Properties predicted by machine learning for possibly hypothetical materials (not simulated directly):

When Th5Te5OsPd3 (P4/m) is calculated with ML-r2SCAN+rVV10, the root mean square (RMS) electron velocity on the Fermi surface is 2.52 ×10⁵ m/s. We ran ML-DFT (r2SCAN) on GaThSbO<sub>6</sub> (P4<sub>2</sub>nm, No. 102) and found that its Δn is 0.068. We ran ML-DFT (r2SCAN) on Rh<sub>4</sub>Pd<sub>9</sub>In<sub>3</sub> (I4/mmm, No. 139) and found that its atomic volume is 15.4 Å³/atom. We ran ML-DFT (r2SCAN) on Ca<sub>4</sub>PdGa (Pmmn, No. 59) and found that its ε<sub>2</sub>^inter(1.5 eV) is 19.5. When WPd<sub>12</sub> (I4/mmm, No. 139) is calculated with ML-DFT (r2SCAN), the T<sub>vis</sub> of a 10 nm film is 16.0 %. We ran ML-DFT (r2SCAN) on V<sub>6</sub>Ag<sub>3</sub>C<sub>4</sub> (P-31m, No. 162) and found that its Young's modulus E is 222 GPa. We ran ML-DFT (r2SCAN) on ScCo<sub>2</sub>Ga (Fm-3m, No. 225) and found that its T<sub>vis</sub> of a 10 nm film is 24.1 %. We ran ML-r2SCAN+rVV10 on Rb<sub>2</sub>SiAs<sub>2</sub>Se<sub>6</sub> (P-3m1, No. 164) and found that its m*<sub>h</sub>,∥c is 6.2 m0. We ran ML-DFT (r2SCAN) on La2Zn28Ag10Pd21 (P2/m) and found that its predicted SOC-corrected band gap is 0.00 eV. We ran ML-r2SCAN+U shifted to the HSE06 gap on MgCrF<sub>5</sub> (C2/c, No. 15) and found that its direct absorption edge (α = 1 μm⁻¹) is 5.77 eV. When C15H17CuN5O (P21) is calculated with ML-r2SCAN+rVV10, the electron effective mass m<sub>n</sub>* (density of states) is 13.6 m0. When Li<sub>2</sub>ZnCoF<sub>6</sub> (P2<sub>1</sub>/c, No. 14) is calculated with ML-r2SCAN+U shifted to the HSE06 gap, the long-wavelength refractive index is 1.476.